Compound & Space group & Theory & Hole effective mass [m₀] \\
\hline
CaMgH4F8 & Pnna, #52 & ML-r²SCAN & 15.2 \\
NaInCl3F & P21/m, #11 & ML-r²SCAN & 3.7 \\
NaAc3Ti2O9 & P-3m1, #164 & ML-r²SCAN & 2.08 \\
KTcO4 & I41/a, #88 & ML-r²SCAN & 8.4 \\
SrLaY3Ge3O13 & P63, #173 & ML-r²SCAN & 6.7 \\
Sr3YZn2P2O12 & P1, #1 & ML-r2SCAN+U & 4.4 \\
RbLiSnTeS & C2/m, #12 & ML-r2SCAN+rVV10 & 0.80 \\
Ge26H24Ga6O4 & P-1, #2 & ML-r2SCAN+rVV10 & 0.93 \\